Estimates from a network trained on simulations:

crystal; space group; system; theory; remark; result
Li7AgMg48Ga8O64; I4/mmm; -; ML-r2SCAN; -; predicted band gap 2.77 eV
NO3Sc8Se4; R-3m, No. 166; -; ML-r2SCAN; -; predicted band gap 0.00 eV
Ca4In2Te5; R-3m; Ca migration by the vacancy mechanism, charge: 1, path: the easiest; ML-HSE06 on a learned potential's paths; -; migration barrier 1.21 eV
MnIF6; R-3; -; ML-r2SCAN; -; hole mass 3.8 m_e
BBrO4Sc2; P4/mmm, No. 123; (001) surface; ML-r²SCAN+rVV10; -; ionization energy 7.73 eV
arsenene monolayer on a TaN (100) electrode; -; -; ML-r²SCAN+rVV10; -; unrelaxed work of separation 2.26 J/m²
Cu3Au (111) on a PtSi (111) substrate; -; -; ML-r²SCAN+rVV10; this method failed a lab check; work of separation 2.63 J/m²
LiI·2H2O; P-1, No. 2; -; ML-r²SCAN+U+rVV10; -; formation energy -1.17 eV per atom
Al0.54Si0.21B0.21Hf0.04O0.917N0.472 glass; -; -; ML-r²SCAN+rVV10; a learned potential made the glass; Young's modulus 150 GPa
LiHf3Te3Se3; P-1; -; ML-r2SCAN; -; plasma frequency 2.60 eV
Mg2Mn2Sr; P21/c, No. 14; -; ML-r2SCAN; -; predicted band gap 0.00 eV
Pd (001) on a V2O5 (001) substrate; -; -; ML-r²SCAN+rVV10 with HSE06 band edges; -; electron barrier 0.54 eV
TiN (001) on a Ca-terminated CaZrO3 (010) substrate; -; -; ML-r²SCAN+rVV10 with HSE06 band edges; -; electron barrier 0.92 eV
CsDySSe; P63mc, No. 186; -; ML-HSE06; 4f levels left out; predicted band gap 2.77 eV
Al5Bi4Mn3SbSc6; P21/m, No. 11; (10-1) surface; ML-RPBE; -; adsorption energy of H by RPBE -0.35 eV
GaHNaSb; P3m1, No. 156; -; ML-r2SCAN; -; bulk modulus 32.7 GPa
TlMo on amorphous HfO2; -; -; ML-r2SCAN; a learned potential made the glass; unrelaxed work of separation 0.54 J/m²
orthorhombic Cs2Se3 (110)/rhombohedral MgB9N (0001) interface, lattice match 2; -; -; ML-r²SCAN+rVV10 with HSE06 band edges; -; valence offset (film less substrate) 0.03 eV
RbTaSiS5; P-1; -; ML-r2SCAN; -; predicted band gap 1.19 eV
Mo6Ta2V3; C2/m, No. 12; (20-1) surface; an ML model of the study of adsorption in HSE06 (starting from r²SCAN's structures); -; adsorption energy of H by HSE06 -1.03 eV
rhombohedral RbLuO2 (10-14)/tetragonal Cu2ZnSnS4 (100) interface; -; -; ML-r²SCAN+rVV10 with HSE06 band edges; -; valence offset (film less substrate) -0.33 eV
amorphous Sc2O3-SrO-Ta2O5 (24.6 mol% SrO and 5.3 mol% Ta2O5, balance Sc2O3); -; -; ML-r²SCAN with HSE06's shift; "a learned potential made the glass; this method failed a lab check"; predicted Tauc gap 5.25 eV
CaMgSe2; P-4m2, No. 115; fluorine atom occupying a selenium lattice site (F_Se); an ML model of the study of a defect (r²SCAN+rVV10, against HSE06's band edges); further charges may be stable; defect's formation energy in mid-gap, under the growth that favours it 0.73 eV
monoclinic Y2MoO6 (010)/tetragonal ZnGeAs2 (110) interface; -; -; ML-r²SCAN+rVV10 with HSE06 band edges; -; valence offset (film less substrate) -3.00 eV
MnRhPdIn; I-4m2; (100) surface; ML-r2SCAN; -; surface energy 1.56 J/m²
largely disordered Pb3Nb on an a-ZrO2 substrate; -; -; ML-r2SCAN; "a learned potential made the glass; this method failed a lab check"; effective work function 4.00 eV
BiO6Y3; Pca21, No. 29; at T = 300 K; ML-r²SCAN+rVV10; -; isotopically pure lattice thermal conductivity 2.91 W/(m K)
RuO2/InGaP2 (110) Schottky junction; -; -; ML-r2SCAN; -; interface energy -2.60 J/m²
AgGeS7Y3; Pmc21, No. 26; -; ML-r2SCAN; -; electronic permittivity 6.84
hexagonal CdSe (10-10) with a hexagonal Ti (10-11) overlayer; -; -; ML-r²SCAN+rVV10; this method failed a lab check; work of separation 2.25 J/m²
Co6NbV2; C222, No. 21; -; ML-r2SCAN; -; bulk modulus 204 GPa
orthorhombic CrO4Pb; -; -; ML-HSE06; -; electronic permittivity 4.55